Students should remember that CsPbBr1.16Cl1.84 has an ML-estimated energy gap of 2.5 eV.